Estimates for ideal, clean interfaces

formula & method & work of separation W$_{sep}$ [J/m2] \\
\hline
trigonal HfTe$_2$(0001)/cubic YPt$_3$(100) interface & ML-predicted r2SCAN+rVV10 & 1.36 \\